We used a machine-learned model to estimate what the named method would give for every value below; these are not calculations or measurements. Some random noise has been added.

Entry for the (Cu$_\text{i}$–Mg$_\text{B}$) defect complex in h-boron nitride (P6$_{3}$/mmc): estimated HSE pair binding energy for neutral defects (positive means attraction) = 5.7 eV.
The binding energy of the complex for neutral defects (positive means attraction) obtained with estimated HSE for the cobalt–chromium complex (Co_Ge–Cr_Ge) in diamond-cubic Ge is 1.4 eV.
The predicted binding energy (positive if they attract) (between neutral defects) for a defect pair of a Ge vacancy and substitutional Hf on the Si site in zincblende Si0.5Ge0.5 (an ordered alloy), using estimated HSE, is 2.5 eV.
At the estimated HSE level, the binding energy E_b for neutral defects (positive = bound) for B on Ge's site next to B on Si's site in zinc-blende SiGe (F-43m, an ordered alloy) is -0.29 eV.
Going by estimated HSE, the Eb (neutral pair from neutral constituents, positive if bound) for the niobium–zinc complex (Nb_Ti–Zn_i) in tetragonal STO should be 0.4 eV.
Here the interfacial segregation energy (energy at the preferred interface site, taking the semiconductor interior as zero) for antimony at a site normally held by Si at the Si(001) face beneath a layer of NbIr (remark: an idealized interface) is given by estimated r²SCAN as -1.0 eV.
Based on estimated HSE, the pair binding energy (neutral pair from neutral constituents, positive if bound) for a vacancy of Mo next to interstitial Ti in 2H-MoS2 (P63/mmc) is estimated at about 6.0 eV.
With estimated r²SCAN, the interfacial work of separation for a layer of Ru(0001) on a substrate of TiO₂(110) (rutile structure) with phosphorus impurities at 5.2e14 cm⁻² sandwiched between them (remark: not checked against measurements) is 0.8 J/m^2.
